ML estimates for possibly hypothetical materials (not first-principles results).

Within ML-r2SCAN+rVV10 shifted to the HSE06 gap, RbK2As3P2 (R-3m) is found to have a RI at 589 nm (polarization ⊥ c) of 2.99.

Within ML-r2SCAN shifted to the HSE06 gap + spin-orbit coupling, K2US4 (I4/mmm) is found to have a RI at 589 nm (polarization ⊥ c) of 2.58.